## Mg2Ni2Ga3 in C2/m, neutral Ni vacancy, Ni-rich
ML-r2SCAN meta-GGA results
energy of formation: 1.11 eV

## Sc2Ti6WP9 in P1, triclinic, neutral missing phosphorus atom, under phosphorus-rich conditions
ML-r2SCAN meta-GGA results
energy of formation: 2.68 eV